Learned estimates of DFT results for materials that may not exist.

ML-r2SCAN run on LaY2Co in Cmcm, neutral La vacancy, La-rich finished: formation enthalpy = 1.92 eV
ML-r2SCAN run on tetragonal AsFeS in P4/nmm, neutral Fe vacancy, under iron-rich conditions finished: formation enthalpy = 1.35 eV
ML-r2SCAN run on orthorhombic As2Pt3Sc2 in Pbam, neutral Pt vacancy, under platinum-rich conditions finished: formation enthalpy = 0.95 eV
ML-r2SCAN run on rhombohedral GeLa2Pt3 in R-3m, neutral Ge vacancy, under germanium-rich conditions finished: formation enthalpy = 1.34 eV
ML-r²SCAN+rVV10 run on monoclinic Cu2H8N6OSe14 in C2/c, neutral N vacancy, under nitrogen-rich conditions finished: formation enthalpy = 1.06 eV
ML-r²SCAN+U run on Li5Cu3Ti4O12 in C2/m, neutral O vacancy, O-rich finished: formation enthalpy = 4.98 eV
ML-r2SCAN run on rhombohedral CrFe2Mg in R-3m, neutral Fe vacancy, under iron-rich conditions finished: formation enthalpy = 1.31 eV
ML-r2SCAN run on ScPt in I41/amd, neutral Sc vacancy, Sc-rich finished: formation enthalpy = 3.14 eV